Surrogate-model predictions

ML-predicted HSE predicts that a defect pair of Ga-site As and a N vacancy in wurtzite gallium mononitride has an E_bind (> 0 is attractive) for As_Ga⁰ + V_N¹⁺ -> (As_Ga-V_N)¹⁺ of 1.6 eV.
ML-predicted HSE predicts that a defect pair of Hf-site Si and N in an interstitial position in hafnium dioxide (Pca2_1) has an E_bind (> 0 is attractive) for Si_Hf⁰ + N_i¹⁻ -> (Si_Hf-N_i)¹⁻ of 1.13 eV.